Estimated by a model fitted to DFT

estimated r2SCAN+rVV10 run on film of cubic V₃Si (111) on bcc Na (111) finished: W_sep = 1.25 J/m²
estimated r2SCAN+rVV10 run on film of cubic FeCo (110) on cubic LaH₂ (110) finished: W_sep = 2.15 J/m²
estimated r2SCAN+rVV10 run on film of cubic TiC (100) on cubic AuZn (111) finished: W_sep = 1.99 J/m²
estimated r2SCAN+rVV10 run on film of orthorhombic K₂S₃ (100) on M-LiTa₃O₈ (110) finished: W_sep = 0.56 J/m²
estimated r2SCAN+rVV10 run on film of fcc Pt (100) on L21 Co₂FeGa (111) finished: W_sep = 4.92 J/m²
estimated r2SCAN+rVV10 run on film of cubic AuZn (110) on cubic Nb₃Sn (110) finished: W_sep = 3.9 J/m²
estimated r2SCAN+rVV10 run on film of trigonal Sc₂C (0001) on cubic V₃Ge (111) finished: W_sep = 3.01 J/m²
estimated r2SCAN+rVV10 run on film of cubic Ge (111) on orthorhombic Si₂N₂O (110) finished: W_sep = 1.38 J/m²
estimated r2SCAN+rVV10 run on film of B2 TiRe (100) on hexagonal Zr (0001) finished: W_sep = 5.67 J/m²
estimated r2SCAN+rVV10 run on Im-3m V(100) on P-6m2 MoP(10-10) finished: W_sep = 4.25 J/m²
estimated r2SCAN+rVV10 run on film of rhombohedral B₁₃C₂ (011̄2) on orthorhombic Ba₃P₄ (110) (remark: this method failed a lab check: work of separation) finished: W_sep = 1.47 J/m²
estimated r2SCAN+rVV10 run on R-3m NaErS2(0001) on Amm2 BaTiO3(100) finished: W_sep = 0.85 J/m²
estimated r2SCAN+rVV10 run on film of orthorhombic GeSe (100) on orthorhombic InSbS₃ (001) finished: W_sep = 0.29 J/m²
estimated r2SCAN+rVV10 run on Fd-3m YNi2(110) on Pnma Ca2SiO4(010) (remark: this method failed a lab check: work of separation) finished: W_sep = 1.53 J/m²
estimated r2SCAN+rVV10 run on film of cubic PrB₆ (111) on C40 TaGe₂ (0001) finished: W_sep = 2.26 J/m²
estimated r2SCAN+rVV10 run on Os(0001) on LiNbO3(11−20) (lithium niobate structure) (remark: this method failed a lab check: a work of adhesion's change between two substrates) finished: W_sep = 1.49 J/m²